{"compound": "TbCuO2", "space_group": "Cm", "method": "ML-r2SCAN+rVV10", "ε_s": 10.9}
{"compound": "ordered Bi2Te0.5S2.5", "space_group": "P21/m", "method": "ML-r2SCAN meta-GGA", "ε_s": 80}
{"compound": "K2Sm2IrO7", "space_group": "R-3c", "method": "ML-r2SCAN and HSE06", "ε_s": 15.1}
{"compound": "HgZnTe2", "space_group": "P42/mbc", "method": "ML-r2SCAN and r2SCAN+rVV10", "ε_s": 15.7}
{"compound": "Ag2In2SiSe6", "space_group": "Cc", "method": "ML-r2SCAN and r2SCAN+rVV10", "ε_s": 10.9}
{"compound": "LiHTeO4", "space_group": "P21/c", "method": "ML-r2SCAN meta-GGA", "ε_s": 8.1}
{"compound": "NbVO5", "space_group": "Cm", "method": "ML-r2SCAN+U, with HSE06's ε∞", "ε_s": 28.8}
{"compound": "LaScAg3AsF6", "space_group": "P4/nmm", "method": "ML-r2SCAN+U and HSE06", "ε_s": 18.4}
{"compound": "Eu4Cl7F", "space_group": "Pc", "method": "ML-r2SCAN and r2SCAN+rVV10", "ε_s": 9.7}
{"compound": "W2O3", "space_group": "R-3c", "method": "ML-r2SCAN+U and HSE06", "ε_s": 12.8}
{"compound": "ThAlTePO9", "space_group": "Pna21", "method": "ML-r2SCAN and HSE06", "ε_s": 11.7}
{"compound": "SiPtO3", "space_group": "R-3", "method": "ML-r2SCAN and r2SCAN+rVV10", "ε_s": 8.0}
{"compound": "Cs3ScH4S4", "space_group": "P1", "method": "ML-r2SCAN and r2SCAN+rVV10", "ε_s": 6.8}
{"compound": "Cs2TlGe3F9", "space_group": "P1", "method": "ML-r2SCAN and r2SCAN+rVV10", "ε_s": 8.6}
{"compound": "RbLa2NdO8", "space_group": "P1", "method": "ML-r2SCAN meta-GGA", "ε_s": 12.5}
{"compound": "Ge2AsP3S12", "space_group": "P-1", "method": "ML-r2SCAN and r2SCAN+rVV10", "ε_s": 7.4}